Values estimated by a neural network for known or invented materials.

amorphous Co66Mg34 oxynitride with 19% N | ML-r²SCAN with HSE06's shift (remark: a learned potential made the glass; this method failed a lab check) | estimated Tauc optical gap: 3.4 eV
amorphous Al43Pb33Zr24 oxide | ML-r²SCAN with HSE06's shift (remark: a learned potential made the glass; this method failed a lab check) | estimated Tauc optical gap: 3.6 eV
Zr$_{0.79}$Hf$_{0.16}$Ca$_{0.05}$O$_{1.95}$ glass | ML-r²SCAN with HSE06's shift (remark: a learned potential made the glass; this method failed a lab check) | estimated Tauc optical gap: 5.1 eV
La$_{0.52}$Ti$_{0.48}$O$_{1.74}$ glass | ML-r²SCAN with HSE06's shift (remark: a learned potential made the glass; this method failed a lab check) | estimated Tauc optical gap: 4.6 eV
amorphous Ta59Sr21Ti20 oxide | ML-r²SCAN with HSE06's shift (remark: a learned potential made the glass; this method failed a lab check) | estimated Tauc optical gap: 4.5 eV
silicon yttrium calcium oxynitride glass (Si$_{0.55}$Y$_{0.36}$Ca$_{0.09}$O$_{0.675}$N$_{0.703}$) | ML-r²SCAN with HSE06's shift (remark: a learned potential made the glass; this method failed a lab check) | estimated Tauc optical gap: 4.3 eV
Al$_{0.66}$B$_{0.26}$Si$_{0.08}$O$_{1.54}$ glass | ML-r²SCAN with HSE06's shift (remark: a learned potential made the glass; this method failed a lab check) | estimated Tauc optical gap: 6.2 eV
amorphous Sb32As23Te45 | ML-r²SCAN with HSE06's shift (remark: a learned potential made the glass; this method failed a lab check) | estimated Tauc optical gap: 0.6 eV